Estimated by a model fitted to DFT

I-4 Zr3Te(100) on I41/a SrWO4(001); ML-estimated r2SCAN+rVV10 (remark: this method failed a lab check: work of separation); work of separation 1.59 J/m²
cubic Sc3InN(110) on a rhombohedral KLaO2(0001) substrate; ML-estimated r2SCAN+rVV10 (remark: this method failed a lab check: work of separation); work of separation 0.47 J/m²
hexagonal V2AlC(0001) on a hexagonal Nb5N6(10-12) substrate; ML-estimated r2SCAN+rVV10; work of separation 3.75 J/m²
tetragonal WB(001) on a cubic TiRe(111) substrate; ML-estimated r2SCAN+rVV10; work of separation 5.01 J/m²
rhombohedral SrSn2As2(0001) on a hexagonal InGaO3(0001) substrate; ML-estimated r2SCAN+rVV10 (remark: this method failed a lab check: work of separation); work of separation 0.48 J/m²
Pm-3m NdB6(111) on Ibam SiSe2(100); ML-estimated r2SCAN+rVV10 (remark: this method failed a lab check: work of separation); work of separation 0.31 J/m²
tetragonal NbIr(101) on a hexagonal Hf(10-11) substrate; ML-estimated r2SCAN+rVV10; work of separation 4.4 J/m²
trigonal Sc2C(01-11) on a monoclinic ZnSiO3(110) substrate; ML-estimated r2SCAN+rVV10 (remark: this method failed a lab check: work of separation); work of separation 2.32 J/m²